Rough figures, taken from calculations and perturbed at random

According to approximate HSE06, the +4 state of interstitial Sn in In2O3 (bixbyite) (remark: In r2SCAN a form with the displaced host atom further from the guest, or the host further rearranged, lies up to 0.9 eV below the lowest compact form; The r2SCAN search in 320 sites also met a path whose top is at only about 1.4 eV; The lowest form's or the saddle's largest moves, in the smaller cell and then in HSE06, add up to over 0.8 Å, so HSE06's value is less sure) has a migration barrier (in all three dimensions) of 1.62 eV.
At the approximate HSE06 level, the Sn_C-Sn_C pair in C (Fd-3m) (remark: Sn_C–Sn_C(+2) may not be converged) shows a binding energy associated with Sn_C(0) + Sn_C(0) + 2 h⁺ → Sn_C–Sn_C(+2) of -1.7 eV.
According to approximate HSE06, S at a site normally held by N as a nearest neighbour of Si substituting for Al in 2H-AlN has a fixed-charge binding energy for S_N(+1) + Si_Al(+1) → S_N–Si_Al(+2) of -0.85 eV.
According to approximate HSE06, a single Cl atom replacing O immediately neighbouring Na occupying one Zn site in wurtzite ZnO (P63mc) (remark: a level of Na_Zn may be missing) has a binding energy (attraction positive) for Cl_O(+1) + Na_Zn(-1) → Cl_O–Na_Zn(0) of 0.9 eV.
According to approximate HSE06, S on O's site next to Zr on Hf's site in monoclinic HfO2 has a binding energy when E_F lies at the conduction band's bottom of 0.06 eV.
According to approximate HSE06, the first-neighbour pair formed by interstitial H and Ge occupying one Si site in diamond cubic Si (Fd-3m) has a binding energy when E_F lies at the valence band's top of 0.01 eV.
According to approximate HSE06, nitrogen substituting for oxygen paired with tungsten in place of one indium atom in crystalline InGaZnO4, with Ga and Zn ordered in rows has a binding energy associated with N_O(0) + W_In(+2) → N_O–W_In(+2) of 1.7 eV.
At the approximate HSE06 level, a nearest-neighbor pair of a missing S atom and an O_S substitution in bulk 2H-MoS2 shows a transition level for 0/-1 relative to the VBM of 0.53 eV.
At the approximate HSE06 level, a N vacancy in beta-Si3N4 shows a (-2/-3) level measured from the valence band maximum of 5.26 eV.
At the approximate HSE06 level, the V_O defect in the first coordination shell of the N-on-O substitution in baddeleyite (ZrO2) (remark: N_O–v_O(+6) may not be converged) shows a transition level for +6/+4 relative to the VBM of 1.4 eV.
According to approximate HSE06, the Cl_Se-H_i complex in 2H-WSe2 (P63/mmc) has a E_B (neutral) of 0.45 eV.
At the approximate HSE06 level, the nearest-neighbour configuration of one O atom in an interstitial position and the Al_Ga substitutional defect in β-Ga2O3 shows an association energy for Al_Ga(0) + O_i(+1) → Al_Ga–O_i(+1) of 0.25 eV.
According to approximate HSE06, a complex of C replacing a Ga atom and Li on the Ga site in wurtzite GaN has a binding energy associated with C_Ga(+1) + Li_Ga(-1) → C_Ga–Li_Ga(0) of 1.72 eV.
At the approximate r2SCAN level, diffusing As interstitials, q = +5 in BN (zinc-blende) (remark: In r2SCAN a form with the displaced host atom further from the guest, or the host further rearranged, lies up to 1.0 eV below the lowest compact form) shows an energy barrier for diffusion (excluding formation) (in all three dimensions) of 6.97 eV.
At the approximate HSE06 level, Si on Sc's site next to Si on Sc's site in bixbyite Sc2O3 (remark: the host may rearrange around Si_Sc–Si_Sc(+4)) shows a binding energy (positive if they attract) (Si_Sc(+1) + Si_Sc(+1) + 2 h⁺ → Si_Sc–Si_Sc(+4)) of 0.8 eV.
At the approximate HSE06 level, Al on Si's site next to a vacancy of Si in 4H-SiC (remark: Al_Si–v_Si can rearrange into a lower defect) shows a depth of the -2/-3 level below the CBM of 0.61 eV.
According to approximate HSE06, Zn on Al's site next to a vacancy of Al in α-Al2O3 (remark: Zn_Al–v_Al(0) can rearrange into a lower defect; Zn_Al–v_Al can rearrange into a lower defect; v_Al can rearrange into a lower defect) has a binding energy with pair and constituents neutral of 0.16 eV.
According to approximate HSE06, a missing Sb atom beside a Ga atom occupying a Sb site in zinc-blende GaSb (F-43m) (remark: Ga_Sb–v_Sb(-3) can rearrange into a lower defect; the host may rearrange around Ga_Sb–v_Sb(-3); Ga_Sb–v_Sb can rearrange into a lower defect) has a location of ε(-1/-3) above the valence band edge of 0.39 eV.
At the approximate HSE06 level, Ti on the Hf sublattice adjacent to one N atom in place of a host O atom in hafnon, HfSiO4 shows a ε(-2/-3) above the valence band maximum of 6.51 eV.
At the approximate HSE06 level, Zn on the Sn sublattice and the Zn-on-Sn substitution side by side in rutile SnO2 (P42/mnm) (remark: the host may rearrange around Zn_Sn–Zn_Sn(-1); the host may rearrange around Zn_Sn–Zn_Sn(-2)) shows a -1/-2 charge-state transition energy above the VBM of 1.44 eV.
According to approximate HSE06, B substituting for Mg directly beside substitutional Ti on the Mg site in MgO (Fm-3m) (remark: B_Mg–Ti_Mg can rearrange into a lower defect) has a charge transition level (0/-1) below the conduction band minimum of 0.92 eV.
According to approximate r2SCAN, Nb migration by the vacancy mechanism in Au (Fm-3m) (fcc, on Au's site, paired with a vacancy of Au) has a long-range migration barrier (in all three dimensions) of 1.06 eV.
At the approximate HSE06 level, the C_As-H_i complex in In0.5Ga0.5As, with In and Ga in alternate (001) planes (the real alloy is mostly random) shows a binding energy (positive if they attract) (between neutral defects) of 2.42 eV.
At the approximate HSE06 level, a complex of Al on the Si sublattice and a vacancy left by a missing O atom at nearest-neighbour separation in quartz (SiO2) (P3221) shows a binding energy (positive if they attract) (between neutral defects) of 1.97 eV.